Rough figures, taken from calculations and perturbed at random.

Property: E_f^vac; system: the Ta–vacancy pair moving on the Ti sublattice in hcp titanium; approximate r2SCAN meta-GGA value: 2.20 eV.
The approximate r2SCAN+rVV10 data give the work per unit area to separate the interface into two free surfaces for γ′-Cu3Al(100) on top of rhombohedral Tl2O(0001) (remark: this method failed a lab check: work of separation) as about 1.1 J/m2.
The approximate HSE06 hybrid DFT data give the E_bind (E_F = E_v + E_g/2, positive means attraction) for the complex formed by a N vacancy and Mn at the Ga position in wurtzite gallium nitride (P6_3mc, hexagonal) as about 1.91 eV.
Evaluating the conduction band offset E_c(GaSe) − E_c(MoSe2) for a bilayer with GaSe on top of MoSe2 with approximate r2SCAN+rVV10 with HSE06 band edges gives about 0.39 eV.
In the approximate r2SCAN meta-GGA description of the complex formed by Al at the Hf position and Al at the Hf position in m-hafnium oxide, the relative energy of the most stable configuration found at 4.54 Å separation (q = -2, closest pair set to zero) is -0.04 eV.
In the approximate HSE06 hybrid DFT description of Co_i migration in orthorhombic disilicon dinitride oxide (singly positive, unpaired electrons: 2), the migration barrier E_m in the [0 0 1] direction is 0.6 eV.
For Ti_i migration in orthorhombic disilicon dinitride oxide (doubly positive, unpaired electrons: 2), the approximate HSE06 hybrid DFT migration barrier E_m in the [0 0 1] direction is about 0.37 eV.
The approximate r2SCAN meta-GGA result for the unrelaxed interfacial separation energy per unit area of CuPt on amorphous Al2O3 (remark: a learned potential made the glass) is 1.4 J/m2.
The entry for a film of cubic Co2MnSi(111) on trigonal Er2O2Se(0001) (remark: this method failed a lab check: a barrier's change between two metals on one substrate; 4f levels left out) records the approximate r2SCAN+rVV10 with HSE06 band edges Schottky barrier height for holes as about 2.5 eV.
This section concerns the complex formed by H at an interstitial site and C at the O position in baddeleyite-type hafnium oxide, whose metastable (+1/+2) double donor level above the valence band in approximate HSE06 hybrid DFT is about 2.12 eV.
With exchange and correlation described by approximate r2SCAN meta-GGA, the solute-vacancy binding energy (positive = attractive) for Pd migration by the vacancy mechanism in Nb (Im-3m, bcc, on Nb's site, paired with a vacancy of Nb) is 0.2 eV.
The Schottky barrier height for electrons that approximate r2SCAN+rVV10 with HSE06 band edges assigns to Pm-3m TmTl(100) on I4/mmm Ba3In2O6(001) (remark: this method failed a lab check: a barrier's change between two metals on one substrate; 4f levels left out) is about -0.58 eV.
This section concerns the complex formed by an O vacancy and Y at the Hf position in ferroelectric orthorhombic hafnium oxide, whose E_bind (n-type limit, E_F = E_c, positive means attraction) in approximate HSE06 hybrid DFT is about 0.03 eV.
For a system consisting of the complex formed by In at the Ga position and C at the O position in β-gallium oxide, the approximate r2SCAN meta-GGA (-1/0) acceptor level above the valence band is about 2.64 eV.
